Machine-learning estimates, not calculations

ML-predicted r2SCAN+rVV10 predicts that Fm-3m GeTe(100) on P63/mmc BN(0001) has a work of separation of 0.34 J/m².